film of RhFe(100) (C2/m) on rhombohedral B(011̄2) / ML-r2SCAN+rVV10 (remark: this method failed a lab check) / separation work: 4.15 J m-2
film of tetragonal Cu₂HgSiTe₄(110) on tetragonal InPS₄(100) / ML-r2SCAN+rVV10 (remark: this method failed a lab check) / separation work: 0.41 J m-2
film of tetragonal YSi₂(001) on cubic LaMg(111) / ML-r2SCAN+rVV10 (remark: this method failed a lab check) / separation work: 2.56 J m-2
film of rhombohedral KDyS₂(0001) on orthorhombic Sr₃SiO(010), fit 2 / ML-r2SCAN+rVV10 (remark: this method failed a lab check) / separation work: 0.71 J m-2